Surrogate-model predictions

- hexagonal Sc₅Si₃(10-10) on top of rhombohedral KLaO₂(10-14): ML-r2SCAN+rVV10 (remark: this method failed a lab check: work of separation) work of separation per unit area 1.19 J m⁻²
- tetragonal PaAs₂(001) on top of fcc Cu(110): ML-r2SCAN+rVV10 work of separation per unit area 2.07 J m⁻²
- I-43d Y2C3(110) on P4/mmm CoPt(101): ML-r2SCAN+rVV10 work of separation per unit area 2.76 J m⁻²
- L12 Ni₃Si(111) on top of body-centered cubic Li(111): ML-r2SCAN+rVV10 work of separation per unit area 2.21 J m⁻²